Estimates, from a fitted model

# ML-estimated maximum zone-centre phonon frequency [cm⁻¹]; ML-estimated volume per atom [Å³]; ML-estimated Debye temperature θ_D [kelvin]
Mn$_{11}$C$_2$N$_{10}$ 1314, 10.84, 465
Sr$_{0.0261}$Ba$_{0.0029}$Hf$_{0.029}$Al$_{0.942}$N 829, 10.85, 827
sulphur monoxide 947, 19.49, 205
Tl$_2$Zr$_2$KSbF$_{16}$ 660, 16.65, 205
FeZn$_2$Ca$_2$H$_{10}$ 1759, 9.35, 473
Ca4N12OP6 1234, 12.41, 651
Cs$_4$GeSe$_4$ 273, 39.3, 122
AgVCl$_4$O (#14) 824, 21.8, 165
Na$_4$AsAg$_2$H$_9$O$_{10}$ 2601, 10.72, 313
NbLiCO 815, 10.45, 578
BaSr$_2$SO$_6$ 1051, 15.10, 350
Ag$_{0.1}$Ti$_{0.9}$Se$_3$ 329, 22.4, 218
BBi$_3$ 424, 26.3, 117
Pd$_3$S$_4$ 404, 18.69, 252
Co$_4$Si$_3$ 453, 11.49, 542
Ni3O2 519, 9.81, 460